Estimates for ideal, clean interfaces

* cubic NiAl (110) grown on rhombohedral Ni3Se2 (10-11): ML-predicted r2SCAN+rVV10 interface separation energy 1.81 J/m^2
* hexagonal C (0001) grown on tetragonal SnO2 (100): ML-predicted r2SCAN+rVV10 (remark: this method failed a lab check: work of separation) interface separation energy 0.36 J/m^2
* hexagonal Zn (0001) grown on cubic BaSnO3 (110): ML-predicted r2SCAN+rVV10 (remark: this method failed a lab check: work of separation) interface separation energy 1.08 J/m^2
* P63/mmc Tc(10-10) on F-43m GaP(100): ML-predicted r2SCAN+rVV10 (remark: this method failed a lab check: work of separation) interface separation energy 3.33 J/m^2
* trigonal Ag2F (10-10) grown on tetragonal AlInP2 (001) [zincblende (100)]: ML-predicted r2SCAN+rVV10 (remark: this method failed a lab check: work of separation) interface separation energy 1.8 J/m^2
* orthorhombic In4Te3 (010) grown on tetragonal InGaSb2 (100) [zincblende (110)]: ML-predicted r2SCAN+rVV10 interface separation energy 0.43 J/m^2
* orthorhombic LaYO3 (001) grown on cubic BaZrO3 (110): ML-predicted r2SCAN+rVV10 interface separation energy 2.7 J/m^2
* hexagonal Nd (0001) grown on cubic Li (111): ML-predicted r2SCAN+rVV10 interface separation energy 1.28 J/m^2
* cubic CdS (100) grown on cubic NiO (100): ML-predicted r2SCAN+rVV10 interface separation energy 0.98 J/m^2
* cubic LaZn (110) grown on orthorhombic Cu3Sn (001): ML-predicted r2SCAN+rVV10 interface separation energy 2.14 J/m^2
* hexagonal Tc (0001) grown on hexagonal YGa2 (0001): ML-predicted r2SCAN+rVV10 interface separation energy 3.28 J/m^2
* TiSi2 (001) (Cmcm) grown on cubic NbC (100): ML-predicted r2SCAN+rVV10 interface separation energy 1.99 J/m^2
* cubic CsBr (100) grown on cubic BaF2 (110): ML-predicted r2SCAN+rVV10 interface separation energy 0.25 J/m^2
* cubic VRh3 (110) grown on monoclinic In2Si2O7 (110): ML-predicted r2SCAN+rVV10 (remark: this method failed a lab check: work of separation) interface separation energy 2.14 J/m^2
* orthorhombic SrY2O4 (001) grown on cubic AlAs (110): ML-predicted r2SCAN+rVV10 interface separation energy 1.07 J/m^2
* Au (111) deposited on Fe2P-structured Pd2Si (11−21): ML-predicted r2SCAN+rVV10 (remark: this method has passed no lab check, and failed one on pairs that react) work of interfacial separation per unit area 2.26 J/m^2